Surrogate-model predictions

Calculations on interstitial H next to an extra, interstitial Li atom in 2H-WSe2 (P63/mmc) with ML-estimated HSE06 yield a charge-neutral pair binding energy of 0.28 eV.
With estimated HSE06, we obtain for the nearest-neighbour configuration of an interstitial Fe atom and Bi substituting for Si in diamond cubic Si a binding energy (positive if they attract) (Bi_Si(0) + Fe_i(0) → Bi_Si–Fe_i(0)) of 0.09 eV.
Calculations on Be on the Al sublattice next to the C-on-O substitution in α-Al2O3 with estimated HSE06 yield a pair binding energy for a Fermi level at mid-gap of -0.03 eV.
Calculations on a nearest-neighbor pair of a C atom occupying an O site and a Be_In substitution in bixbyite In2O3 with ML-predicted HSE06 yield a binding energy (positive if they attract) (Be_In(-1) + C_O(+4) → Be_In–C_O(+3)) of 3.05 eV.
Calculations on Cl on O's site next to K on Sn's site in alpha-SnO with ML-HSE06 yield a E_B (neutral) of 0.98 eV.
With surrogate HSE06, we obtain for Si occupying one Ga site and a single La atom replacing Ga side by side in zinc-blende GaAs a complex binding energy for total charge +1 of 0.13 eV.
Calculations on the Mg_Si-Zr_Si complex in beta-Si3N4 with ML-estimated HSE06 yield a binding energy with pair and constituents neutral of 0.55 eV.
Calculations on an extra, interstitial indium atom beside a P_O substitution in InGaZnO4 (P2/m) (an ordered alloy) with surrogate HSE06 yield a binding energy of the complex formed via P_O(+3) + In_i(+3) → P_O–In_i(+6) of -1.79 eV.
Calculations on one Ag atom in place of a host Ge atom as a nearest neighbour of a single B atom replacing Ge in α-quartz GeO2 (P3121) with ML-predicted HSE06 yield an energy gain upon Ag_Ge(-2) + B_Ge(-1) → Ag_Ge–B_Ge(-3) of -0.38 eV.
With estimated HSE06, we obtain for a nearest-neighbor pair of a Cu_i interstitial and an Y_Hf substitution in ferroelectric orthorhombic HfO2 a binding energy (positive if they attract) (Y_Hf(-1) + Cu_i(-1) → Y_Hf–Cu_i(-2)) of 0.17 eV.
Calculations on Cu on Ga's site next to interstitial Cu in wurtzite GaN (P63mc) with surrogate HSE06 yield a binding energy of the complex formed via Cu_Ga(-2) + Cu_i(+1) → Cu_Ga–Cu_i(-1) of 1.83 eV.
With surrogate HSE06, we obtain for an interstitial Li atom paired with H at an interstitial site at nearest-neighbour distance in cubic Y2O3 (Ia-3) a neutral-state association energy of 4.02 eV.
With ML-predicted HSE06, we obtain for the P_O-Zn_Zr pair in monoclinic ZrO2 (P21/c) a neutral binding energy of 5.02 eV.
Calculations on a rhenium atom occupying a magnesium site next to titanium in place of one magnesium atom in rock-salt MgO with estimated HSE06 yield a binding energy (positive if they attract) (Re_Mg(+2) + Ti_Mg(+2) → Re_Mg–Ti_Mg(+4)) of -1.61 eV.
Calculations on one Ta atom in place of a host Hf atom immediately neighbouring a single Sc atom replacing Zr in HfZrO4 (Pc) (an ordered alloy) with ML-predicted HSE06 yield a binding energy in the neutral charge state of 4.16 eV.
With ML-HSE06, we obtain for a nearest-neighbor pair of a Sb atom occupying a C site and a Ge_Si substitution in 4H-SiC a reaction energy gain for Ge_Si(0) + Sb_C(+1) → Ge_Si–Sb_C(+1) of -0.14 eV.
With ML-estimated HSE06, we obtain for Ca on Si's site next to La on Zr's site in ZrSiO4 (I41/amd) a defect-pair binding energy for Ca_Si(0) + La_Zr(-1) → Ca_Si–La_Zr(-1) of 0.43 eV.
With ML-HSE06, we obtain for the Si_Ga substitutional defect directly beside an extra F atom between lattice sites in GaSb-I a Fermi-level-dependent binding energy at mid-gap of 0.41 eV.
Calculations on the Re_Ga-Ta_Ga pair in β-Ga2O3 (C2/m) with ML-estimated HSE06 yield a charge-conserving binding energy for Re_Ga(+1) + Ta_Ga(+1) → Re_Ga–Ta_Ga(+2) of 0.04 eV.
With surrogate HSE06, we obtain for Zn substituting for Ti as a nearest neighbour of P at a site normally held by O in anatase TiO2 (I41/amd) a stabilization energy of the pair in P_O(+5) + Zn_Ti(-2) → P_O–Zn_Ti(+3) of 2.26 eV.
With ML-predicted HSE06 hybrid DFT, we obtain for a defect pair of a Sb atom occupying a Si lattice site and a vanadium atom occupying a Ge lattice site in zinc-blende SiGe (chemically ordered alloy) an Eb (positive = bound) for (Sb_Si–vanadium_Ge) (q = +2) from Sb_Si (q = +1) + vanadium_Ge (q = +1) of 0.05 eV.
With surrogate HSE06, we obtain for the first-neighbour pair formed by substitutional W on the Ce site and one Sc atom in place of a host Ce atom in fluorite CeO2 a reaction energy gain for Sc_Ce(+1) + W_Ce(+2) → Sc_Ce–W_Ce(+3) of 0.35 eV.
With ML-predicted HSE06, we obtain for a Fe atom at an interstitial site beside Ta at a Sn site in rutile SnO2 a binding energy evaluated at mid-gap of -0.57 eV.
Calculations on Zr on Si's site next to interstitial Cr in α-quartz SiO2 with ML-predicted HSE06 yield a binding energy (attraction positive) for Zr_Si(0) + Cr_i(+1) → Zr_Si–Cr_i(+1) of 0.35 eV.